Values estimated by a neural network for real and hypothetical materials (not simulated directly):

At the ML-r2SCAN+U level, monoclinic Be3La2Ac4O12 (P21/c) shows an effective mass of holes of 3.3 mₑ.